Estimated by a model fitted to DFT

When orthorhombic RuB2 (110) on an AlB2-type YbSi2 (10-11) substrate is calculated with ML-predicted r2SCAN+rVV10, the interfacial work of separation is 2.5 J m⁻².

We ran ML-predicted r2SCAN+rVV10 on cubic YPt3 (100) on a tetragonal Bi2O2Se (103) substrate (remark: this method failed a lab check: work of separation) and found that its interfacial work of separation is 2 J m⁻².

When trigonal La2O2S (0001) on a cubic Rb2TeCl6 (111) substrate is calculated with ML-predicted r2SCAN+rVV10, the interfacial work of separation is 0.5 J m⁻².

When orthorhombic BaAg2 (011) on an orthorhombic Pd3S (110) substrate is calculated with ML-predicted r2SCAN+rVV10, the interfacial work of separation is 2.3 J m⁻².

We ran ML-predicted r2SCAN+rVV10 on pyrite-type PdAs2 (110) on a tetragonal BaTiO3 (210) substrate (remark: this method failed a lab check: work of separation) and found that its interfacial work of separation is 0.9 J m⁻².

We ran ML-predicted r2SCAN+rVV10 on cubic V3Si (110) on a cubic Li2Te (110) substrate (remark: this method failed a lab check: work of separation) and found that its interfacial work of separation is 1.4 J m⁻².

When Sr-terminated SrSnO3 (010) covered by V (110) is calculated with ML-predicted r2SCAN+rVV10 (remark: this method failed a lab check: a work of adhesion's change between two substrates), the interfacial work of separation is 1.6 J m⁻².

When bcc Ta (110) on a hexagonal AcCl3 (10-10) substrate is calculated with ML-predicted r2SCAN+rVV10 (remark: this method failed a lab check: work of separation), the interfacial work of separation is 0.7 J m⁻².

When TiSi2 (010) (Cmcm) on a tetragonal W2B (001) substrate is calculated with ML-predicted r2SCAN+rVV10, the interfacial work of separation is 5.8 J m⁻².

We ran ML-predicted r2SCAN+rVV10 on orthorhombic ZrSi (010) on a zinc-blende ZnTe (110) substrate (remark: this method failed a lab check: work of separation) and found that its interfacial work of separation is 0.7 J m⁻².

We ran ML-predicted r2SCAN+rVV10 on hexagonal NbB2 (11-20) on an α-Cr2O3 (01-12) substrate (remark: this method failed a lab check: work of separation) and found that its interfacial work of separation is 2 J m⁻².

We ran ML-predicted r2SCAN+rVV10 on hexagonal Sc5Ge3 (0001) on a tetragonal FePd (001) substrate and found that its interfacial work of separation is 3.3 J m⁻².

We ran ML-predicted r2SCAN+rVV10 on C2/m CoGe(001) on Cmcm HfTe5(010) and found that its interfacial work of separation is 1.2 J m⁻².

When delafossite PtCoO2 (01-12) on an orthorhombic FeSe2 (010) substrate is calculated with ML-predicted r2SCAN+rVV10 (remark: this method failed a lab check: work of separation), the interfacial work of separation is 0.9 J m⁻².

When hexagonal Hf (10-11) on a cubic CdF2 (111) substrate is calculated with ML-predicted r2SCAN+rVV10 (remark: this method failed a lab check: work of separation), the interfacial work of separation is 2.9 J m⁻².

We ran ML-predicted r2SCAN+rVV10 on fcc Co (110) on a hexagonal Hf (0001) substrate and found that its interfacial work of separation is 4.7 J m⁻².

When tetragonal TiGa3 (001) on a marcasite-type CuSe2 (010) substrate is calculated with ML-predicted r2SCAN+rVV10, the interfacial work of separation is 2.3 J m⁻².

When Fm-3m YN(100) on F-43m ZnS(100) is calculated with ML-predicted r2SCAN+rVV10, the interfacial work of separation is 1.2 J m⁻².

We ran ML-predicted r2SCAN+rVV10 on P4/mbm Hf3Si2(110) on C2/c Cu6Sn5(100) and found that its interfacial work of separation is 3.5 J m⁻².

When fcc Rh (100) on a tetragonal Rb2CaH4 (001) substrate is calculated with ML-predicted r2SCAN+rVV10 (remark: this method failed a lab check: work of separation), the interfacial work of separation is 1.2 J m⁻².

When fcc Ni (111) on a tetragonal Ta2Si (211) substrate is calculated with ML-predicted r2SCAN+rVV10, the interfacial work of separation is 4.6 J m⁻².

When C49-structured TiSi2 (001) covered by Ca (111) is calculated with ML-predicted r2SCAN+rVV10 (remark: this method has passed no lab check, and failed one on pairs that react), the interfacial work of separation is 1.9 J m⁻².

When orthorhombic SrSn (111) on an orthorhombic ScGe2 (021) substrate is calculated with ML-predicted r2SCAN+rVV10, the interfacial work of separation is 1.5 J m⁻².

We ran ML-predicted r2SCAN+rVV10 on F-43m ThNiSn(110) on Fm-3m RbF(100) and found that its interfacial work of separation is 0.8 J m⁻².

When γ′-Cu3Al (021) on an orthorhombic CoGe2 (201) substrate is calculated with ML-predicted r2SCAN+rVV10, the interfacial work of separation is 2.5 J m⁻².

We ran ML-predicted r2SCAN+rVV10 on MoC (10−10) covered by Ir (111) (remark: this method has passed no lab check, and failed one on pairs that react) and found that its interfacial work of separation is 4.8 J m⁻².

When Fm-3m KH(110) on F-43m InP(100) is calculated with ML-predicted r2SCAN+rVV10, the interfacial work of separation is 1.3 J m⁻².

We ran ML-predicted r2SCAN+rVV10 on Mo2B (101) covered by AgMg (110) (remark: this method has passed no lab check, and failed one on pairs that react) and found that its interfacial work of separation is 2.8 J m⁻².

When monoclinic TaSb2 (10-1) on a cubic HfO2 (111) substrate is calculated with ML-predicted r2SCAN+rVV10 (remark: this method failed a lab check: work of separation), the interfacial work of separation is 0.3 J m⁻².

When Pnma Sr2Ge(100) on C2/c Ta2O5(111) is calculated with ML-predicted r2SCAN+rVV10, the interfacial work of separation is 1.4 J m⁻².

When monoclinic TaTe2 (20-1) on a rhombohedral AgInO2 (11-20) substrate is calculated with ML-predicted r2SCAN+rVV10 (remark: this method failed a lab check: work of separation), the interfacial work of separation is 0.6 J m⁻².

When fcc Pd (110) on a MoSi2-type TaNi2 (110) substrate is calculated with ML-predicted r2SCAN+rVV10, the interfacial work of separation is 4.7 J m⁻².